Estimates, from a fitted model

Each compound, then its ML-estimated band gap [electronvolts]
Sr₀.₈Ca₀.₂Hg₂N₂ is 0.96
Cs₁.₂₉₂K₀.₀₆₈Ni₀.₇₉N is 0.92
PrHf3N5 is 1.59
Mo₂SeO₃ is 1.44
Ga₄O₉Sr₃ is 4.60
Gd₂P₃SCl₉O₅ is 4.91
K3VW3O13 is 2.72
Ca₃BiMo₃F₃ is 0.77
Ba₂ZnTeO₆ is 3.66
Cs2ZnGeS4 is 3.55
AgAlGeS₄ (space group I4̄, #82) is 3.08
Ba₂P₁.₂Sb₀.₈S₅ is 2.52
GaTeS₄ is 2.10
HgPt₂Se₂.₅₅S₀.₄₅ is 0.80
BaAg₂SiSe₄ is 1.79
Bi₀.₄CuP₂Sb₀.₆Se₆ is 1.31
Cs₃Tb₂Cl₉ is 6.51
BaSeMo₂O₉ is 3.07
EuAgMo2O8 is 2.90
NaHg₂GaTe₄ is 0.88
Ta₃BaO₈ is 3.85
Cu2Ge0.73Ga0.27S3 (space group Cc) is 1.68
Sn₀.₈₃V₀.₁₅₅O₀.₂S₁.₈ is 1.58
HgBiO₂F is 2.69